Machine-learning estimates, not calculations

Calculations on a pair made of a Fe dopant on a Ga site and a Zr dopant on a Ga site (FeGa–ZrGa) in α-GaN with estimated HSE06 yield a binding energy of the complex for Fe<sub>Ga</sub>[1−] + Zr<sub>Ga</sub>[1+] -> (Fe<sub>Ga</sub>-Zr<sub>Ga</sub>)[0] (isolated defects minus complex) of 0.71 eV.

Calculations on a pair made of a Bi dopant on a Si site and a Ge dopant on a Si site (BiSi–GeSi) in 4H-SiC (space group P6<sub>3</sub>mc) with ML-estimated HSE06 yield a binding energy of the complex for Bi<sub>Si</sub>[1−] + Ge<sub>Si</sub>[0] -> (Bi<sub>Si</sub>-Ge<sub>Si</sub>)[1−] (isolated defects minus complex) of -0.09 eV.

Calculations on C on Be's site next to La on Be's site in wurtzite BeO (space group P63mc) with surrogate HSE06 yield a binding energy of the complex for E<sub>F</sub> = E<sub>v</sub> + E<sub>g</sub>/2 (isolated defects minus complex) of 0.36 eV.

Calculations on a pair made of an Ag dopant on a Zr site and an Al dopant on a Zr site (AgZr–AlZr) in baddeleyite (ZrO<sub>2</sub>) with estimated HSE06 yield a binding energy of the complex for E<sub>F</sub> = E<sub>v</sub> + E<sub>g</sub>/2 (isolated defects minus complex) of -0.03 eV.

Calculations on a pair made of an Al dopant on a Si site and a Ga dopant on a Si site (AlSi–GaSi) in sinoite (Si<sub>2</sub>N<sub>2</sub>O) with ML-HSE06 yield a binding energy of the complex for Al<sub>Si</sub>[1−] + Ga<sub>Si</sub>[0] -> (Al<sub>Si</sub>-Ga<sub>Si</sub>)[1−] (isolated defects minus complex) of 0.32 eV.

Calculations on a pair made of a Ge dopant on a B site and a Ta dopant on a B site (GeB–TaB) in h-BN (space group P6<sub>3</sub>/mmc) with surrogate HSE06 yield a binding energy of the complex for Ge<sub>B</sub>[1+] + Ta<sub>B</sub>[2+] -> (Ge<sub>B</sub>-Ta<sub>B</sub>)[3+] (isolated defects minus complex) of -1.48 eV.

Calculations on Ag on Si's site next to interstitial Mn in diamond cubic Si (space group Fd-3m) with ML-predicted HSE06 yield a binding energy of the complex for Ag<sub>Si</sub>[1−] + Mn<sub>i</sub>[0] -> (Ag<sub>Si</sub>-Mn<sub>i</sub>)[1−] (isolated defects minus complex) of 1.85 eV.

With surrogate HSE06, we obtain for a pair made of a Mg vacancy and an O vacancy (VMg–VO) in rock-salt MgO a binding energy of the complex for V<sub>Mg</sub>[1−] + V<sub>O</sub>[2+] -> (V<sub>Mg</sub>-V<sub>O</sub>)[1+] (isolated defects minus complex) of 1.86 eV.

With ML-predicted HSE06, we obtain for a pair made of F at an interstitial site and Li at an interstitial site (F<sub>i</sub>–Li<sub>i</sub>) in zinc-blende Si<sub>0.5</sub>Ge<sub>0.5</sub> (space group F-43m) (ordered alloy) a binding energy of the complex for n-type limit, E<sub>F</sub> = E<sub>c</sub> (isolated defects minus complex) of 0.59 eV.

With ML-HSE06, we obtain for a pair made of a Zr dopant on a Hf site and H at an interstitial site (Zr<sub>Hf</sub>–H<sub>i</sub>) in o-HfO<sub>2</sub> (space group Pca2<sub>1</sub>) a binding energy of the complex for Zr<sub>Hf</sub>[0] + H<sub>i</sub>[1−] -> (Zr<sub>Hf</sub>-H<sub>i</sub>)[1−] (isolated defects minus complex) of 0.11 eV.

With ML-predicted HSE06, we obtain for Al on Ti's site next to interstitial Fe in rutile TiO2 (space group P42/mnm) a binding energy of the complex for Al<sub>Ti</sub>[0] + Fe<sub>i</sub>[3+] -> (Al<sub>Ti</sub>-Fe<sub>i</sub>)[3+] (isolated defects minus complex) of 0.6 eV.

Calculations on Sc on In's site next to Si on In's site in InGaZnO4 (space group P2/m) (an ordered alloy) with surrogate HSE06 yield a binding energy of the complex for neutral defects (isolated defects minus complex) of 0.12 eV.

Calculations on a pair made of a Si dopant on an O site and H at an interstitial site (Si<sub>O</sub>–H<sub>i</sub>) in beta-Ga<sub>2</sub>O<sub>3</sub> (space group C2/m) with ML-predicted HSE06 yield a binding energy of the complex for Si<sub>O</sub>[2−] + H<sub>i</sub>[1+] -> (Si<sub>O</sub>-H<sub>i</sub>)[1−] (isolated defects minus complex) of 1.83 eV.

Calculations on a pair made of a Ga dopant on a Si site and an O dopant on a N site (GaSi–ON) in β-Si<sub>3</sub>N<sub>4</sub> with surrogate HSE06 yield a binding energy of the complex for neutral defects (isolated defects minus complex) of 4.87 eV.

Calculations on a pair made of a Na dopant on a Zn site and a P dopant on a Te site (NaZn–PTe) in zinc-blende ZnTe with ML-estimated HSE06 yield a binding energy of the complex for neutral defects (isolated defects minus complex) of 0.05 eV.

With ML-predicted HSE06, we obtain for a pair made of a Ge dopant on a Ti site and a Mg dopant on a Ti site (GeTi–MgTi) in tetragonal SrTiO<sub>3</sub> (space group I4/mcm) a binding energy of the complex for neutral defects (isolated defects minus complex) of 0.13 eV.

Calculations on K on In's site next to a vacancy of O in bixbyite In2O3 (space group Ia-3) with estimated HSE06 yield a binding energy of the complex for K<sub>In</sub>[2−] + V<sub>O</sub>[2+] -> (K<sub>In</sub>-V<sub>O</sub>)[0] (isolated defects minus complex) of 2.24 eV.

Calculations on a pair made of an In dopant on a Ga site and Mn at an interstitial site (In<sub>Ga</sub>–Mn<sub>i</sub>) in zinc-blende GaAs (space group F-43m) with estimated HSE06 yield a binding energy of the complex for In<sub>Ga</sub>[0] + Mn<sub>i</sub>[2+] -> (In<sub>Ga</sub>-Mn<sub>i</sub>)[2+] (isolated defects minus complex) of 0.05 eV.

With surrogate HSE06, we obtain for Cd on La's site next to a vacancy of La in rhombohedral LaAlO3 (space group R-3c) a binding energy of the complex for Cd<sub>La</sub>[1−] + V<sub>La</sub>[1−] -> (Cd<sub>La</sub>-V<sub>La</sub>)[2−] (isolated defects minus complex) of 0.52 eV.

With ML-HSE06, we obtain for a pair made of substitutional S and Li at an interstitial site (S<sub>Ge</sub>–Li<sub>i</sub>) in α-Ge a binding energy of the complex for S<sub>Ge</sub>[0] + Li<sub>i</sub>[1+] + 2 e⁻ -> (S<sub>Ge</sub>-Li<sub>i</sub>)[1−] (isolated defects minus complex) of 0.65 eV.

Calculations on a pair made of a Mo vacancy and Cr at an interstitial site (V<sub>Mo</sub>–Cr<sub>i</sub>) in 2H-MoS<sub>2</sub> (space group P6<sub>3</sub>/mmc) with ML-HSE06 yield a binding energy of the complex for V<sub>Mo</sub>[2−] + Cr<sub>i</sub>[0] -> (V<sub>Mo</sub>-Cr<sub>i</sub>)[2−] (isolated defects minus complex) of 3.22 eV.

With ML-HSE06, we obtain for a pair made of an As dopant on an O site and a C dopant on a Ge site (AsO–CGe) in rutile GeO<sub>2</sub> a binding energy of the complex for p-type limit, E<sub>F</sub> = E<sub>v</sub> (isolated defects minus complex) of 2.7 eV.

Calculations on a pair made of a Ga dopant on a W site and a Mo dopant on a W site (GaW–MoW) in 2H-WS<sub>2</sub> with surrogate HSE06 yield a binding energy of the complex for Ga<sub>W</sub>[3−] + Mo<sub>W</sub>[0] -> (Ga<sub>W</sub>-Mo<sub>W</sub>)[3−] (isolated defects minus complex) of -0.22 eV.

With ML-HSE06, we obtain for a pair made of a Ge dopant on an Al site and Cu at an interstitial site (Ge<sub>Al</sub>–Cu<sub>i</sub>) in alpha-Al<sub>2</sub>O<sub>3</sub> a binding energy of the complex for Ge<sub>Al</sub>[1+] + Cu<sub>i</sub>[3+] -> (Ge<sub>Al</sub>-Cu<sub>i</sub>)[4+] (isolated defects minus complex) of -1.41 eV.

Calculations on a pair made of an Ag dopant on a Hf site and a Nb dopant on a Si site (AgHf–NbSi) in hafnon (HfSiO<sub>4</sub>) with surrogate HSE06 yield a binding energy of the complex for Ag<sub>Hf</sub>[2−] + Nb<sub>Si</sub>[1+] -> (Ag<sub>Hf</sub>-Nb<sub>Si</sub>)[1−] (isolated defects minus complex) of 1.14 eV.

With estimated HSE06, we obtain for a pair made of a C dopant on a N site and a Sr dopant on an Al site (CN–SrAl) in wurtzite AlN (space group P6<sub>3</sub>mc) a binding energy of the complex for C<sub>N</sub>[1+] + Sr<sub>Al</sub>[1+] -> (C<sub>N</sub>-Sr<sub>Al</sub>)[2+] (isolated defects minus complex) of 2.07 eV.

With estimated HSE06, we obtain for a pair made of a Cl dopant on a S site and a N dopant on a S site (ClS–NS) in zinc-blende ZnS a binding energy of the complex for p-type limit, E<sub>F</sub> = E<sub>v</sub> (isolated defects minus complex) of 0.25 eV.

With surrogate HSE06, we obtain for a pair made of a Mg dopant on a B site and N at an interstitial site (Mg<sub>B</sub>–N<sub>i</sub>) in cubic BAs a binding energy of the complex for Mg<sub>B</sub>[1−] + N<sub>i</sub>[0] -> (Mg<sub>B</sub>-N<sub>i</sub>)[1−] (isolated defects minus complex) of 0.35 eV.

With estimated HSE06, we obtain for a pair made of a Mg dopant on a La site and a N dopant on an O site (MgLa–NO) in hexagonal La<sub>2</sub>O<sub>3</sub> (space group P-3m1) a binding energy of the complex for Mg<sub>La</sub>[1−] + N<sub>O</sub>[1−] -> (Mg<sub>La</sub>-N<sub>O</sub>)[2−] (isolated defects minus complex) of -0.14 eV.

Calculations on a pair made of a F dopant on an O site and C at an interstitial site (F<sub>O</sub>–C<sub>i</sub>) in α-quartz SiO<sub>2</sub> (space group P3<sub>2</sub>21) with ML-estimated HSE06 yield a binding energy of the complex for neutral defects (isolated defects minus complex) of 3.51 eV.

Calculations on a pair made of a Ti dopant on a Ga site and a Ga vacancy (TiGa–VGa) in zinc-blende GaSb (space group F-43m) with surrogate HSE06 yield a binding energy of the complex for n-type limit, E<sub>F</sub> = E<sub>c</sub> (isolated defects minus complex) of 0.78 eV.

Calculations on a pair made of an O vacancy and Co at an interstitial site (V<sub>O</sub>–Co<sub>i</sub>) in wurtzite ZnO (space group P6<sub>3</sub>mc) with surrogate HSE06 yield a binding energy of the complex for neutral defects (isolated defects minus complex) of 0.32 eV.